Surrogate-model predictions for possibly hypothetical materials (not calculations):

Task: estimate the ML-r2SCAN result for tetragonal HfH (P4₂/mmc).
Answer: AU 1.76

Q: What does ML-r2SCAN give for La2PdGe (P21/m)?
A: The AU is 0.65.

Task: estimate the ML-r2SCAN result for tetragonal PdCoAuZn (P4mm).
Answer: AU 1.73

Task: estimate the ML-r2SCAN+rVV10 result for triclinic C₂₈H₂₈Br₂Mg₂N₄O₁₀ (P1̄).
Answer: AU 5.7

Q: What does ML-r2SCAN give for monoclinic CsEr₅S₈ (P2)?
A: The AU is 0.53.

Task: estimate the ML-r2SCAN result for rhombohedral Y₃Ni₄In (R3̄m).
Answer: AU 0.136

Task: estimate the ML-r2SCAN result for tetragonal ordered Y₅FeSn₀.₅Ge₀.₅Ru (I4/mcm).
Answer: AU 0.35

Q: What does ML-r2SCAN give for Y2IrPt3Ga4 (P-4m2)?
A: The AU is 0.48.